Output of a DFT surrogate for possibly hypothetical materials:

orthorhombic La<sub>2</sub>TiO<sub>5</sub>(100) with an orthorhombic LaAsTe(001) overlayer
functional: ML-r2SCAN+rVV10 with HSE06 band edges
conduction-band edge of the film above that of the substrate: -1.0 eV

monoclinic Ag<sub>2</sub>ZnSiS<sub>4</sub>(010) with a rhombohedral KLaO<sub>2</sub>(10-14) overlayer, lattice match 2
functional: ML-r2SCAN+rVV10 with HSE06 band edges
conduction-band edge of the film above that of the substrate: 2.0 eV

monoclinic LiTa<sub>3</sub>O<sub>8</sub>(110) with a tetragonal PdS(101) overlayer
functional: ML-r2SCAN+rVV10 with HSE06 band edges
conduction-band edge of the film above that of the substrate: -1.3 eV

hexagonal AlN(10-10) with a HfO<sub>2</sub>(110) [Pca2<sub>1</sub>] overlayer
functional: ML-r2SCAN+rVV10 with HSE06 band edges
conduction-band edge of the film above that of the substrate: -1.0 eV